YPO3 (space group P21/m, monoclinic) by ML-r²SCAN shifted to the HSE06 gap → V-number 33.3
K2Pt (111)/AgAlTe2 (101) interface by ML-r²SCAN+rVV10 → shortest film–substrate distance 2.37 Å
Ag3AsS4 (space group I-43m, cubic) by ML-r²SCAN with spin–orbit coupling → r2SCAN gap with SOC 0.72 eV
NbAl2TlHgF14 (space group P21) by ML-r²SCAN+rVV10 → hole DOS effective mass 8.1 m0
Ta2ZnInSb2 (space group F-43m, cubic) by ML-r2SCAN meta-GGA → cohesive energy per atom with spin-orbit coupling (SOC) 3.97 eV atom⁻¹
Y3Rh5S12 (space group P21/m, monoclinic) by ML-r2SCAN meta-GGA → negative ratio of transverse to axial strain 0.307
Ba3Pd7Zn4 (space group C2/m, monoclinic) by ML-r2SCAN meta-GGA → interband ε2 at 3 eV 10.8
KTiIn3F12 (space group R-3) by ML-r2SCAN meta-GGA → energy separation between the two lowest conduction bands 0.22 eV